Approximate values from a learned model for possibly hypothetical materials:

We ran an ML model of a dielectric-dependent hybrid+SOC on the interface of CaxPb1−xHfO3 (x = 0.5) with KxAg1−xSbO3 (x = 0.5) (substrate: K0.5Ag0.5TaO3(001)) (remark: this method failed a lab check) and found that its electron barrier from the first layer into the second is -3.7 eV.
We ran ML-r2SCAN on the (01-1) surface of AlNi5Zr6 (P-1, triclinic) and found that its surface energy is 1.9 J/m2.
We ran ML-r²SCAN+rVV10 with HSE06 band edges on a zinc dopant on a copper site in CuBiO2 (P21/m, monoclinic) (in the growth that favours it most) (remark: further charges may be stable) and found that its formation energy with Fermi level in mid gap is 1.0 eV.
When the interface of NaNbO3 with NaTaO3 (substrate: K0.5Ag0.5TaO3(001)) is calculated with an ML model of a dielectric-dependent hybrid+SOC (remark: this method failed a lab check), the electron barrier from the first layer into the second is 0.7 eV.
When the (010) surface of Pt4Ir12Co20MgCe3 (Cmmm, orthorhombic) is calculated with ML-r2SCAN, the work function is 3.9 eV.
We ran ML-r²SCAN+rVV10 on glassy 75Lu2O3-25In2O3 (mol%) (remark: a learned potential made the glass) and found that its formation energy is -3.2 eV/atom.
We ran ML-r²SCAN with HSE06 band edges on Cu on Li's site in LiCuGa2S4 (I-4) (in the growth that favours it most) (remark: further charges may be stable) and found that its formation energy with Fermi level in mid gap is -0.1 eV.
When Li6Mn4AsPd6Pt3 (P63/mmc, hexagonal) is calculated with ML-r2SCAN, the shear modulus is 43 GPa.
We ran ML-r2SCAN on glassy 78Ga2O3-22Al2O3 (mol%) (remark: a learned potential made the glass) and found that its static dielectric constant is 11.
When Sr3VO8Pa (R3, rhombohedral) is calculated with ML-r2SCAN, the predicted band gap is 3.4 eV.
When SrSiO3(10-1) [C2/c] on MoS2(0001) [R3m] is calculated with ML-r²SCAN+rVV10 (remark: this method failed a lab check), the work of separation is 0.3 J/m².
When amorphous Al57C33Zn10 oxide is calculated with ML-r2SCAN (remark: a learned potential made the glass), the static dielectric constant is 7.4.
When the (001) surface of Hg2Ca2ZnTe5 (I-4m2) (from the bulk band edges) is calculated with ML-r²SCAN+rVV10, the ionization potential is 5.3 eV.
We ran ML-r²SCAN+D4 on the (110) surface of CoCa2C (I-42d, tetragonal) and found that its surface energy is 0.9 J/m2.
We ran ML-HSE06 on NaRbSiS3 (P-1, triclinic) and found that its electronic permittivity is 3.4.
We ran ML-r2SCAN on MgAg8Ga2 (C2/m) and found that its predicted band gap is 0.0 eV.
When amorphous La oxynitride with 49% N is calculated with ML-r²SCAN with HSE06's shift (remark: a learned potential made the glass; this method failed a lab check), the predicted Tauc gap is 2.6 eV.
When the (110) surface of CuGa6Na6B3O18 (C2/c, monoclinic) is calculated with ML-r2SCAN, the surface energy is 0.9 J/m2.
When the interface of In0.8125Al0.1875As0.5P0.5 with InAs1−xPx (x = 0.875) (substrate: InAs(001)) is calculated with ML-HSE06+SOC (remark: this method failed a lab check), the electron barrier from the first layer into the second is -0.1 eV.
We ran ML-r2SCAN on CH3O4PZn (R-3, rhombohedral) and found that its mean lattice thermal conductivity with one isotope of each element at 300 K by the Boltzmann equation in r2SCAN is 2.1 W/(m K).
When a holmium dopant on a calcium site in Ca4GeP4 (P42/nmc, tetragonal) is calculated with ML-HSE06 (remark: further charges may be stable; 4f levels left out), the transition level above valence band (+1/0) is 0.8 eV.
We ran ML-r2SCAN on a neutral vacant iridium site in Ir3Co3V2 (Pmmm, orthorhombic) (Ir-rich) and found that its formation energy is 2.7 eV.
When a Ba3GeO(010) [Pnma]/InSe(0001) [P63/mmc] junction is calculated with ML-r²SCAN+rVV10 with HSE06 band edges, the valence offset (film less substrate) is 1.2 eV.
We ran an ML model of a dielectric-dependent hybrid+SOC on the interface of CaSnxTi1−xO3 (x = 0.25) with Sr0.5Pb0.5Hf0.25Ti0.75O3 (substrate: Sr0.5Pb0.5SnO3(001)) (remark: this method failed a lab check) and found that its hole barrier from the first layer into the second is -1.0 eV.